Estimates, from a fitted model

Take the ML-estimated shear modulus μ of Ca$_{0.81}$Eu$_{0.19}$Cd$_{1.9}$Sb$_2$ to be 22.1 GPa. Take the ML-estimated shear modulus μ of C2GaMn3 to be 73 GPa. Take the ML-estimated shear modulus μ of O$_{0.4}$Se$_{0.6}$ to be 11.0 GPa. Take the ML-estimated shear modulus μ of WAlNb to be 93 GPa.